Surrogate-model predictions

| Formula | Symmetry | System | Theory | Result |
|---|---|---|---|---|
| BN | F-43m | interstitial Fe next to interstitial H | surrogate HSE06 | E_bind ((Fe_i–H_i)²⁺ from Fe_i⁺ + H_i⁺, energy cost of separating the pair) -0.07 eV |
| wurtzite ZnO | P6_3mc | diffusion of interstitial carbon, charge state -2 | ML-estimated r²SCAN | migration barrier 1.42 eV |